Every entry in this file is a machine-learned estimate of what the listed functional would return, not a calculated or measured result. Some random noise has been added.

The entry for an empty C lattice site and interstitial Na in adjacent positions in the diamond lattice (remark: all defects neutral) records the estimated HSE06 pair binding energy as 9.1 eV.
When a single Al interstitial and Hf at a site normally held by Si side by side in SiGe is treated with estimated HSE06, the defect binding energy (pair and separate parts all uncharged, positive means bound) is 2.7 eV.
Entry for the P-on-Si substitution at an interface site in the V3Si/Si(110) stack (remark: an idealized interface): estimated r2SCAN interface segregation energy (lowest-energy interface site minus semiconductor bulk site) = -0.85 eV.
Density functional theory with estimated r2SCAN+rVV10 puts the relaxed separation work for the Co(0001)/molybdenum disilicide-type WSi2(001) interface after the addition of Zr at 6.5 atoms per nm² (remark: this method has passed no lab check, and failed one on pairs that react) at about 2.9 J/m².
Estimated r2SCAN solute segregation energy (energy with the dopant at its preferred interface site less that with it in the semiconductor) for a single Hf interstitial in the interfacial region of ScGe/SiGe(110) (remark: an idealized interface): about -1.91 eV.
Using estimated r2SCAN+rVV10, we find that the work of separation (relaxed separated slabs minus the joined interface, per unit area, with the impurity on its preferred side) for an interface holding Si at an areal density of 12.2 nm^-2 between Co(0001) and Ti-ended PbTiO3(100) (tetragonal perovskite structure) (remark: this method failed a lab check: a work of adhesion's change between two substrates) is 0.8 J/m2.
When the Ru interstitial added to a vacant site bordered by one B in substitutional positions in silicon is treated with estimated HSE06, the capture energy (drop in energy on adding one neutral interstitial to the neutral cluster) is 4.70 eV.
The predicted association energy (energy released on pairing, with all species neutral) for the 1NN complex of an interstitial Fe atom with substitutional Cr on the Al site in wurtzite AlN, using estimated HSE06, is 0.8 eV.
Turning to Ag at an interstitial site paired with W on the Si sublattice at nearest-neighbour distance in Si2N2O (Cmc21), the estimated HSE06 pair dissociation energy (energy needed to split the neutral pair into isolated neutral defects) amounts to 4.1 eV.
Note that the estimated HSE06 binding energy (separated minus paired, all defects neutral) for substitutional Te and substitutional N side by side in germanium is 2.4 eV.
For reference, the estimated r2SCAN segregation energy per dopant atom for the amorphous Ga2O3/Si3Ge(001) heterointerface hosting substitutional C on the Si site (remark: an idealized interface; a learned potential made the glass) is -1.0 eV.
